Neural-network predictions for possibly hypothetical materials (not first-principles results)

When monolayer MoSi2N4 on AuAl2(111) is calculated with ML-r2SCAN+rVV10 with HSE06 band edges (remark: this method failed a lab check), the Schottky barrier height for electrons is 0.4 eV.
When ScNi2P2 in I4/mmm is calculated with ML-r²SCAN, the formation energy is -1.0 eV atom⁻¹.